Estimates, from a fitted model

For each compound: ML-estimated static dielectric constant; ML-estimated formation enthalpy [eV atom⁻¹]; ML-estimated thermal conductivity [W/(m K)]; ML-estimated Debye temperature [K]; ML-estimated isotropic shear modulus [GPa]
Ge0.04Ti0.96Ba2Cu3O6.1: 16.6, -2.2, 1.61, 350, 39
Al3LaS10Sr4: 12.3, -2.0, 0.77, 290, 25
Ba3Co7O17P7: 9.3, -2.1, 3.22, 380, 39
F3TlZn: 17.4, -2.3, 1.75, 290, 35
HoTiNbO6 (Pbcn): 25.1, -3.4, 2.24, 480, 72
O8Ta2ZnZr: 25.7, -3.1, 2.28, 430, 72
NiO8Ta2Zr: 26.1, -3.0, 2.75, 480, 90
LiMoAgO4: 8.0, -1.7, 1.18, 260, 16
MgGe2Pr0.028Ce0.012Nd0.04Ca1.92O7: 12.4, -2.7, 2.17, 390, 26
H6La2O21P6: 6.7, -2.4, 2.46, 410, 24
B3Ba4O10Pr: 12.3, -3.2, 1.41, 320, 31
Cu1.92O0.78N0.285B0.015: 8.7, -0.32, 2.93, 240, 22
BaCr3O13V3: 9.9, -2.5, 3.00, 470, 50
SrTe0.05Se0.95: 9.6, -2.3, 5.1, 260, 29
GeLiO4Pr: 13.8, -2.8, 2.84, 460, 56
O5PdTb2Zn: 17.7, -2.7, 2.39, 390, 66